Formula  Symmetry  Case  Functional  Remark  Result
ordered Rb0.5Na0.5ZnF3  P4/mmm  -  ML-HSE06  -  ε_inf 2.20
SrTiN2(001) on PtSe2(0001)  -  -  ML-r2SCAN+rVV10  this method failed a lab check  work of separation 0.65 J/m²
Na2HgO2  I4/mmm  interstitial H  ML-DD-RSH-CAM  further charges may be stable  (+/0) charge transition level above the VBM 3.44 eV
PbCrSbO6  Fmm2  -  ML-r2SCAN+U and HSE06  -  ε_inf 4.89
K2PbZrS4  Pmmn  -  ML-r2SCAN+rVV10  -  formation energy -1.48 eV/atom
hexagonal Co(0001) on tetragonal PbTiO3(100)  -  -  ML-r2SCAN+rVV10  this method failed a lab check  work of separation 1.60 J/m²
Sr4Y2NbVO12  P21/m  -  ML-r²SCAN  without LO-TO splitting  top zone-centre optical mode 819 cm⁻¹
Ce2Ru3Rh3B4(11-21)  P6/mmm  -  ML-r²SCAN  -  surface energy per unit area 2.21 J/m²